Machine-learning estimates, not calculations

Calculations on P on Si's site next to interstitial N in 3C-SiC (space group F-43m) with ML-predicted HSE06 hybrid DFT (remark: shallow levels aren't counted) yield an ε(+/0) − E_v of 1.21 eV.
Calculations on a Te atom occupying an O lattice site complexed with a Nb atom occupying a Hf lattice site in baddeleyite-type HfO₂ with ML-predicted HSE06 hybrid DFT (remark: shallow levels aren't counted) yield an ε(+/0) − E_v of 3.69 eV.
Calculations on a La atom occupying a Ga lattice site complexed with a B atom occupying a Ga lattice site in wurtzite GaN (space group P6₃mc) with estimated HSE06 hybrid DFT yield a pair binding energy (p-type limit, E_F = E_v, positive if bound) of 0.86 eV.
With ML-estimated r2SCAN meta-GGA, we obtain for Si-vacancy-assisted migration of Si-site H in Si (space group Fd3̄m) (diamond-cubic, q = +1) a migration barrier of 1.63 eV.
Calculations on a W atom occupying an In lattice site complexed with a Mo atom occupying an In lattice site in bixbyite In₂O₃ (space group Ia3̄) with ML-HSE06 hybrid DFT yield a pair binding energy (Mo(In)²⁺ + W(In)³⁺ -> (Mo(In)–W(In))⁵⁺, positive if bound) of -1.87 eV.
With ML-estimated HSE06 hybrid DFT, we obtain for Fe at an interstitial site complexed with a Be atom occupying a Mo lattice site in molybdenite (MoS₂) (space group P6₃/mmc) (remark: shallow levels aren't counted) an ε(+/0) − E_v of 0.11 eV.
With estimated HSE06 hybrid DFT, we obtain for a Ni atom occupying a Ti lattice site complexed with a Cl atom occupying an O lattice site in anatase TiO₂ a pair binding energy (neutral pair from neutral constituents, positive if bound) of 2.7 eV.
Calculations on migration of the Mg interstitial in Si₃N₄ (space group P6₃/m) (β-phase, q = 0) with ML-HSE06 hybrid DFT yield a migration barrier of 0.34 eV.
With estimated HSE06 hybrid DFT, we obtain for C on N's site next to N on Al's site in wurtzite AlN (space group P63mc) a pair binding energy (neutral pair from neutral constituents, positive if bound) of 3.56 eV.
Calculations on a Fe atom occupying an Al lattice site complexed with a C atom occupying an O lattice site in α-Al₂O₃ (space group R3̄c) with ML-HSE06 hybrid DFT (remark: shallow levels aren't counted) yield an ε(6+/5+) − E_v of 0.37 eV.
Calculations on a Mo atom occupying a Zr lattice site complexed with a B atom occupying a Zr lattice site in monoclinic ZrO₂ with ML-HSE06 hybrid DFT (remark: shallow levels aren't counted) yield an ε(2−/3−) − E_v of 5.06 eV.
Calculations on Ni at an interstitial site complexed with a Li atom occupying a Ga lattice site in β-Ga₂O₃ with surrogate HSE06 hybrid DFT yield a pair binding energy (Li(Ga)⁰ + Niᵢ²⁺ -> (Li(Ga)–Niᵢ)²⁺, positive if bound) of 1.48 eV.
Calculations on a Cu atom occupying a Zr lattice site complexed with an As atom occupying an O lattice site in HfZrO₄ (space group Pc) (an ordered alloy) with ML-estimated HSE06 hybrid DFT yield a pair binding energy (As(O)⁷⁺ + Cu(Zr)⁻ -> (As(O)–Cu(Zr))⁶⁺, positive if bound) of 3.7 eV.
With ML-predicted HSE06 hybrid DFT, we obtain for Ba on La's site next to Be on Al's site in rhombohedral LaAlO3 (space group R-3c) (remark: shallow levels aren't counted) an ε(2+/+) − E_v of 0.07 eV.
With surrogate HSE06 hybrid DFT, we obtain for a P atom occupying an As lattice site complexed with a C atom occupying an As lattice site in zinc-blende GaAs (space group F4̄3m) a pair binding energy (C(As)⁻ + P(As)⁰ -> (C(As)–P(As))⁻, positive if bound) of -0.03 eV.
Calculations on a missing N atom complexed with a F atom occupying a N lattice site in h-BN with ML-predicted HSE06 hybrid DFT yield a pair binding energy (E_F = E_v + E_g/2, positive if bound) of 0.93 eV.